Predictions of a model fitted to DFT (not calculations):

When the (111) surface of CaAg5Sb (space group Pnma) is calculated with ML-r2SCAN, the surface energy is 0.83 J/m². We ran ML-r2SCAN on the (01-12) facet of trigonal Zn$_3$Pt$_2$ (space group P3m1) and found that its surface energy is 1.23 J/m². When the (0001) facet of hexagonal CaNaAs (space group P-62m) is calculated with ML-r2SCAN, the surface energy is 0.71 J/m². When the (021) facet of orthorhombic RhPd$_3$Be$_2$Hf$_2$ (space group Pmmm) is calculated with ML-r2SCAN, the surface energy is 1.86 J/m².